Properties predicted by machine learning for real and hypothetical materials

At the ML-HSE06 with spin–orbit coupling level, the ZnS₁₋ₓTeₓ (x = 0.6875)/Hg₀.₆₈₇₅Zn₀.₃₁₂₅S₀.₈₇₅Te₀.₁₂₅ heterojunction (substrate: Zn₀.₈₇₅Cd₀.₁₂₅Se(001)) (remark: this method failed a lab check) shows an electron barrier from ZnS₀.₃₁₂₅Te₀.₆₈₇₅ into Hg₀.₆₈₇₅Zn₀.₃₁₂₅S₀.₈₇₅Te₀.₁₂₅ of -1.51 eV.
According to ML-HSE06 with spin–orbit coupling, the InₓGa₁₋ₓAs (x = 0.4375)/ZnₓCd₁₋ₓS (x = 0.375) heterojunction (substrate: GaAs(001)) (remark: this method failed a lab check) has an electron barrier from In₀.₄₃₇₅Ga₀.₅₆₂₅As into Zn₀.₃₇₅Cd₀.₆₂₅S of 0.05 eV.
According to ML-HSE06 with spin–orbit coupling, the GaP₁₋ₓSbₓ (x = 0.25)/Al₀.₂₅Ga₀.₇₅As₀.₃₇₅P₀.₆₂₅ heterojunction (substrate: GaAs(001)) (remark: this method failed a lab check) has an electron barrier from GaP₀.₇₅Sb₀.₂₅ into Al₀.₂₅Ga₀.₇₅As₀.₃₇₅P₀.₆₂₅ of -0.11 eV.
At the ML-HSE06 with spin–orbit coupling level, the ZnₓCd₁₋ₓSe (x = 0.0625)/MgS₁₋ₓSeₓ (x = 0.8125) heterojunction (substrate: GaSb(001)) (remark: this method failed a lab check) shows an electron barrier from Zn₀.₀₆₂₅Cd₀.₉₃₇₅Se into MgS₀.₁₈₇₅Se₀.₈₁₂₅ of 1.25 eV.
According to ML-HSE06 with spin–orbit coupling, the AlₓGa₁₋ₓAs (x = 0.25)/Si₁₋ₓGeₓ (x = 0.03125) heterojunction (substrate: In₀.₄₃₇₅Ga₀.₅₆₂₅As(110)) (remark: this method failed a lab check) has an electron barrier from Al₀.₂₅Ga₀.₇₅As into Si₀.₉₆₈₇₅Ge₀.₀₃₁₂₅ of -0.31 eV.
At the ML-HSE06 with spin–orbit coupling level, the Ge/InₓAl₁₋ₓP (x = 0.125) heterojunction (substrate: InP(001)) (remark: this method failed a lab check) shows an electron barrier from Ge into In₀.₁₂₅Al₀.₈₇₅P of 0.11 eV.
According to ML-HSE06 with spin–orbit coupling, the Si₀.₀₉₃₇₅Ge₀.₈₁₂₅Sn₀.₀₉₃₇₅/Si₁₋ₓGeₓ (x = 0.6875) heterojunction (substrate: Si(001)) (remark: this method failed a lab check) has an electron barrier from Si₀.₀₉₃₇₅Ge₀.₈₁₂₅Sn₀.₀₉₃₇₅ into Si₀.₃₁₂₅Ge₀.₆₈₇₅ of -0.02 eV.
At the ML-HSE06 with spin–orbit coupling level, the MgₓZn₁₋ₓO (x = 0.3125)/AlₓGa₁₋ₓN (x = 0.5625) heterojunction (substrate: Al₀.₁₈₇₅Ga₀.₈₁₂₅N(0001)) (remark: this method failed a lab check) shows an electron barrier from Mg₀.₃₁₂₅Zn₀.₆₈₇₅O into Al₀.₅₆₂₅Ga₀.₄₃₇₅N of 0.62 eV.